Task: estimate the ML-r2SCAN+rVV10 with HSE06 band edges result for a cubic SrMg(111)/rhombohedral Y₆WO₁₂(112̄0) stack (remark: this method failed a lab check).
Answer: φBn 0.2 eV

Task: estimate the ML-DFT-r2SCAN result for crystalline Re₃Ti on a-HfO₂ (remark: a learned potential made the glass; this method failed a lab check).
Answer: Φm,eff 4.1 eV

Task: estimate the ML-r2SCAN+rVV10 result for a neutral sulfur vacancy defect (Vac_S) in SrSbS (C2/m, #12) (S-rich conditions).
Answer: formation energy 3.7 eV

Task: estimate the ML-DFT-r2SCAN result for Ta₂In₄GaGe (Cm, #8).
Answer: shear elastic modulus 47 GPa